{"compound": "monoclinic BaSb₂", "space_group": "P2₁/m", "method": "ML-r2SCAN+rVV10", "transverse sound speed [km/s]": 1.79}
{"compound": "orthorhombic Nb₄Zn₈Tc₃Os₉", "space_group": "Imm2", "method": "ML-r2SCAN meta-GGA", "mean sound speed [km/s]": 3.18}
{"compound": "orthorhombic Yb₂PtGe₆", "space_group": "Amm2", "method": "ML-r2SCAN meta-GGA", "elastic constant (C66) [GPa]": 48.8}
{"compound": "rhombohedral BaLaPt", "space_group": "R3m", "method": "ML-r2SCAN meta-GGA", "Debye temperature [K]": 104}
{"compound": "Rb4Cd2Si3O10", "space_group": "C2/c", "system": "at 300 K", "method": "ML-r2SCAN meta-GGA", "isochoric heat capacity [MJ/(m³ K)]": 1.85}
{"compound": "Rh(111) on B-terminated TaB₂(0001)", "method": "ML-r2SCAN+rVV10", "spacing [Å]": 1.86}
{"compound": "trigonal PbTlCrBr₆", "space_group": "P312", "method": "ML-r2SCAN+U+rVV10", "net moment [μB per atom]": 0.211}
{"compound": "CuCd2", "space_group": "C2/c", "method": "ML-r2SCAN meta-GGA", "density [g/cm³]": 9.1}
{"compound": "triclinic Mn₃MoO₆", "space_group": "P1", "method": "ML-r2SCAN+U", "gap slope with pressure [meV/GPa]": -19}
{"compound": "BaAg2Se2", "space_group": "P63/mmc", "method": "ML-r2SCAN+rVV10", "Debye temperature of the mean phonon frequency [K]": 187}
{"compound": "trigonal Sr₂Ag₁₂In₇", "space_group": "P3̄", "method": "ML-r2SCAN meta-GGA", "cohesive energy [eV/atom]": 2.79}
{"compound": "rhombohedral Zn₆AgCd₂", "space_group": "R3̄m", "method": "ML-r2SCAN meta-GGA", "cohesive energy [eV/atom]": 1.67}